| Formula | Space group | System | Theory | Remark | Result |
|---|---|---|---|---|---|
| orthorhombic WSr$_{2}$BaN$_{4}$ | No. 31 | - | ML-HSE06 | - | estimated band gap 3.03 eV |
| α-Ga$_{2}$O$_{3}$(0001)/CoIn$_{2}$ interface | - | - | ML-r2SCAN | - | interface energy per unit area 0.94 J m⁻² |
| Sb$_{3}$Sc/hafnium oxide, interfacial oxygen 4.5 nm⁻² | - | - | ML-r2SCAN | a learned potential made the glass | W$_{sep}$ (unrelaxed) 3.32 J m⁻² |
| Al$_{22.5}$Te$_{12.4}$Y$_{2.6}$O$_{62.5}$ glass | - | - | ML-r2SCAN | a learned potential made the glass | E$_{form}$ -2.56 eV atom⁻¹ |
| monoclinic ZnSrB$_{2}$O$_{5}$ | No. 15 | neutral zinc vacancy, at the Zn-rich extreme | ML-r2SCAN | - | E$_{f}$ 6.78 eV |
| tetragonal Ag$_{2}$Cr$_{3}$Al$_{2}$AcO$_{10}$ | No. 82 | evaluated at temperature T = 300 K | ML-r2SCAN | - | lattice thermal conductivity without isotope scattering 3.6 W/(m·K) |
| triclinic C$_{20}$H$_{24}$BrVO$_{3}$ | No. 1 | - | ML-r2SCAN+rVV10 | - | effective mass (holes) 19.6 m_0 |
| Ra2CuPaS5 | Cmc21 | - | ML-r2SCAN+rVV10 | - | effective mass (holes) 1.45 m_0 |
| monoclinic Ga$_{5}$Ge$_{3}$(311) surface | No. 12 | - | ML-r2SCAN+rVV10 | - | specific surface energy 0.78 J m⁻² |
| amorphous SiO$_{2}$/HfO$_{2}$ stack with an oxide layer whose cations are 50% tantalum and 50% tellurium | - | - | ML-r2SCAN | a learned potential made the glass; this method failed a lab check; the HfO2 is largely crystalline | Vth change -0.670 V |
| body-centered cubic Nb | - | dilute Sb solute | ML-r2SCAN | - | ΔH$_{sol}$ (elemental solute reference) -1.06 eV |
| Bi$_{3}$Mn/alumina, interfacial oxygen 4.5 nm⁻² | - | - | ML-r2SCAN | a learned potential made the glass | W$_{sep}$ (unrelaxed) 1.74 J m⁻² |